Properties predicted by machine learning for possibly hypothetical materials (not calculations):

At the ML-r2SCAN+rVV10 level, MnYRbCl6 (space group P-31c) shows an electron effective mass m* of 9.1 m0.